{"compound": "YPd3 deposited on ZnO(0001)", "method": "ML-r²SCAN with HSE06 band edges", "remark": "this method failed a lab check", "φ_Bn [eV]": -0.46}
{"compound": "YPt2 deposited on N-terminated diamond(111)", "method": "ML-r²SCAN with HSE06 band edges", "remark": "this method failed a lab check", "φ_Bn [eV]": 1.44}